Formula	Symmetry	Case	Functional	Remark	Result
Ca3Ge2B6O16	P-1	(001) surface, from the bulk band edges	ML-HSE06	-	valence band maximum below the vacuum level 8.17 eV
crystalline BiZrN2 on amorphous HfO2	-	-	ML-r2SCAN	a learned potential made the glass	work of adhesion W$_{ad}$ for rigid separation 1.49 J/m²
junction between In$_{0.25}$Al$_{0.6875}$Ga$_{0.0625}$N and Ga$_{0.5625}$Al$_{0.4375}$N, strained to GaN (10$\bar{1}$0)	-	-	ML-HSE06+SOC	this method failed a lab check	ΔE$_{c}$ (Al$_{0.4375}$Ga$_{0.5625}$N relative to In$_{0.25}$Al$_{0.6875}$Ga$_{0.0625}$N) 0.42 eV
amorphous Sb43Si20Ge4Te33	-	-	ML-r²SCAN with HSE06's shift	a learned potential made the glass; this method failed a lab check	estimated Tauc gap 0.47 eV
CsHg$_{3}$SbO$_{6}$	R$\bar{3}$c	-	ML-HSE06	-	estimated bandgap energy 3.14 eV
Ba$_{4}$Al$_{42}$Hg$_{3}$Pd$_{5}$	P$\bar{6}$m2	-	ML-r²SCAN+rVV10	-	elastic shear modulus 44.8 GPa
LaYHSe	P4/nmm	-	ML-r2SCAN	-	bulk modulus B$_{0}$ 65 GPa
amorphous Lu2Ti2O7 on 4H-SiC	-	-	ML-r²SCAN with hybrid band edges	a learned potential made the glass; this method failed a lab check	conduction band discontinuity (Lu$_{2}$Ti$_{2}$O$_{7}$ minus 4H-SiC) -0.16 eV
ML GaS/Fe(100) interface	-	-	ML-r²SCAN+rVV10 with HSE06 band edges	this method failed a lab check	n-type SBH 0.83 eV
junction between In$_{0.5625}$Al$_{0.4375}$As$_{0.125}$P$_{0.875}$ and AlP, strained to GaAs (001)	-	-	ML-HSE06+SOC	this method failed a lab check	ΔE$_{v}$ (In$_{0.5625}$Al$_{0.4375}$As$_{0.125}$P$_{0.875}$ relative to AlP) 0.29 eV
ordered Mg$_{0.2}$Zn$_{0.8}$S	I$\bar{4}$m2	-	ML-r2SCAN	-	elastic shear modulus 31.5 GPa
Pa$_{2}$NpO$_{7}$	P$\bar{3}$m1	-	ML-r2SCAN	-	estimated bandgap energy 1.12 eV
Na$_{3}$GaBi$_{2}$	P2$_{1}$/c	(21$\bar{1}$) face	ML-r²SCAN+rVV10	-	valence band maximum below the vacuum level 3.48 eV
RaGa$_{4}$O$_{7}$	Pmn2$_{1}$	-	ML-r2SCAN	-	ε(0) 11.9
CsK$_{7}$Rh$_{8}$O$_{24}$	C2/m	-	ML-r²SCAN+rVV10	-	elastic shear modulus 25.1 GPa
Re	P6$_{3}$/mmc	Ge as a dilute alloying solute	ML-r2SCAN	-	ΔH$_{sol}$ (elemental solute reference) 0.62 eV
CaMnAl2O6	Cmcm	-	ML-r²SCAN+U	-	formation energy from the elements -2.96 eV/atom
Ba$_{2}$Zr$_{7}$O$_{16}$	R$\bar{3}$	-	ML-r2SCAN	-	isotopically pure average lattice thermal conductivity at 300 K (r2SCAN, BTE) 5.1 W/(m·K)
bilayer WO2I2	-	-	ML-r²SCAN+rVV10	this method failed a lab check	W$_{sep}$ 0.262 J/m²
V	P63/mmc	dilute Mn solute	ML-r2SCAN	-	ΔH$_{sol}$ (elemental solute reference) -0.16 eV
glassy Si$_{0.61}$Al$_{0.33}$Mg$_{0.06}$O$_{1.78}$	-	-	ML-r2SCAN	a learned potential made the glass	per-atom formation energy -2.97 eV/atom
Hf$_{3}$PtGe$_{7}$	Pnma	-	ML-r2SCAN	-	elastic shear modulus 77 GPa
ThSn$_{3}$N	P4/nmm	-	ML-r2SCAN	-	estimated bandgap energy 0.00 eV
InAl$_{2}$P$_{3}$	Cc	Sn at the In position	ML-r²SCAN with HSE06 band edges	further charges may be stable	trap level E$_{t}$ − E$_{v}$ (-/0) 2.27 eV
ML GaTe/Tl(0001) interface	-	-	ML-r²SCAN+rVV10	-	work of adhesion W$_{adh}$ for rigid separation 0.37 J/m²
glassy Ga$_{0.36}$Te$_{0.32}$Se$_{0.32}$	-	-	ML-r²SCAN+rVV10	a learned potential made the glass	Young modulus 29.5 GPa
Gd$_{2}$CuO$_{4}$	C2/m	(001) face, from the bulk band edges	ML-r2SCAN	-	valence band maximum below the vacuum level 5.62 eV
C$_{8}$H$_{24}$Br$_{3}$N$_{4}$Te$_{4}$Pd	C2	-	ML-r²SCAN+rVV10	-	elastic shear modulus 5.7 GPa
Ba$_{2}$Bi$_{2}$O$_{2}$S$_{3}$	C2/m	-	ML-r²SCAN+rVV10, quasi-harmonic to first order	-	mean linear thermal expansion coefficient at 300 K from r2SCAN 15.4 ×10⁻⁶ K⁻¹
Al(111) on Sr-ended SrZrO3(010) (orthorhombic perovskite structure)	-	-	ML-r²SCAN+rVV10 with HSE06 band edges	-	n-type SBH 0.90 eV
hexagonal GaN(10$\bar{1}$0) covered by cubic Co(111)	-	-	ML-r²SCAN+rVV10	this method failed a lab check	ideal work of separation 2.46 J/m²
CuMgVO$_{4}$	Cmcm	Ir at the vanadium position	ML-r²SCAN with HSE06 band edges	further charges may be stable	trap level E$_{t}$ − E$_{v}$ (0/+) 0.73 eV